C3H10NCl (space group P2_1/m) by ML-r²SCAN+rVV10 → CBM effective mass 1.0 m0
Hf0.67P0.33Ox glass by ML-r²SCAN with HSE06's shift (remark: a learned potential made the glass; this method failed a lab check) → estimated Tauc bandgap E_g 5.9 eV
CdSe (10-10) with a VP overlayer by ML-r²SCAN → interface energy E_int 1.3 J m⁻²
Co3 I3 Ir2(110) (space group P4/mmm) by ML-r²SCAN → surface formation energy 0.1 J m⁻²
Ga1 Mg7 Ni4 (space group I4_1/a) by ML-r²SCAN → estimated E_gap 0.0 eV
Mn1 Pt1 Sc1 (space group Cmcm) by ML-r²SCAN → resistivity ρ at 300 K 36 micro-ohm cm
interface of Sr0.5Pb0.5TiO3 with CaHf0.5Ti0.5O3, pseudomorphic on SrSnO3(001) by an ML model of a dielectric-dependent hybrid with spin–orbit coupling (remark: this method failed a lab check) → ΔE_v (Sr0.5Pb0.5TiO3 relative to CaHf0.5Ti0.5O3) 1.2 eV
Ba4Ti3O10 (space group Fmm2), interstitial H by an ML model of the study of a defect (r²SCAN, against HSE06's band edges, with one trapped carrier's self-interaction removed) (remark: further charges may be stable) → formation energy of the defect with the Fermi level at mid-gap, under growth conditions that favour it 0.3 eV
In1 Nb2 O6 (space group C2/m) by ML-GGA-PBEsol → G 49 GPa
Cr1 La1 Mo1 O6 (space group P-31c) by ML-r²SCAN+U (remark: without LO-TO splitting) → maximum zone-center phonon frequency (no LO-TO splitting) 763 cm-1
Mo (111)/BaNb2O6 (010) interface by ML-r²SCAN+rVV10 (remark: this method failed a lab check) → W_sep 1.7 J m⁻²
B4 Cr1 Mn1 (space group Pbam), neutral Mn vacancy defect, μ_Mn at the Mn-rich limit by ML-r²SCAN → formation energy 2.3 eV